Estimates, from a fitted model

For each compound: ML-estimated room-temperature thermal conductivity [W/(m K)]; ML-estimated T_m [K]; ML-estimated bulk modulus [gigapascals]; ML-estimated volume per atom [Å³]; ML-estimated energy of formation [eV/atom]
P₂Rb₂Si | 1.66 1066 22.0 29.6 -0.60
Zr₀.₉₆Y₀.₀₄O₁.₉₂₆ (space group Fm3̄m, no. 225) | 4.74 2702 203 11.31 -3.82
Zn2EuNbO6 | 2.61 1739 149 11.99 -2.66
CuBiSe₀.₁S₁.₉ | 0.50 943 53 21.8 -0.35
NbB1.9303Cl0.0597 | 76 3171 280 9.18 -0.75
FeGe₂HO₆ | 5.4 1198 94 10.99 -1.72
La3Sc5O12 (space group Ia-3d) | 5.1 2458 161 13.38 -3.90
GeSb₂Zn | 7.4 770 57 28.1 -0.08